Machine-learning estimates, not calculations

## α-quartz silica (No. 154), C substituting for O paired with I substituting for O (C_O–I_O)
ML-predicted hybrid DFT (HSE06) results
remark: shallow levels aren't counted
(1+/0) charge transition level above the VBM: 3.79 eV

## fluorite ceria, Se substituting for O paired with a Fe interstitial defect (Se_O–Fe_i)
ML-estimated hybrid DFT (HSE06) results
Eb (Fermi level in the middle of the gap, energy released on pairing): 0.54 eV

## anatase (titanium dioxide), P substituting for O paired with a Co interstitial defect (P_O–Co_i)
ML-predicted hybrid DFT (HSE06) results
remark: shallow levels aren't counted
(4+/1+) charge transition level below the CBM: 1.21 eV

## zinc-blende ZnS, La substituting for Zn paired with O substituting for S (La_Zn–O_S)
estimated hybrid DFT (HSE06) results
Eb (neutral defects, energy released on pairing): 0.58 eV

## ferroelectric orthorhombic hafnium oxide, La substituting for Hf paired with W substituting for Hf (La_Hf–W_Hf)
surrogate hybrid DFT (HSE06) results
remark: shallow levels aren't counted
(2-/4-) charge transition level above the VBM: 5.22 eV

## gallium nitride (GaN), Hf substituting for Ga paired with Sc substituting for Ga (Hf_Ga–Sc_Ga)
ML-predicted hybrid DFT (HSE06) results
Eb ((Hf_Ga-Sc_Ga)^{1+} from Hf_Ga^{1+} + Sc_Ga^{0}, energy released on pairing): 0.1 eV

## aluminum nitride (AlN), migration of the Mo interstitial, q=0
ML-DFT (r2SCAN) results
migration barrier: 2.24 eV

## monoclinic HZO (HfZrO4) (No. 7), Na substituting for Hf paired with Ti substituting for Hf (Na_Hf–Ti_Hf), ordered alloy structure
ML-hybrid DFT (HSE06) results
Eb ((Na_Hf-Ti_Hf)^{1+} from Na_Hf^{1+} + Ti_Hf^{0}, energy released on pairing): 0.49 eV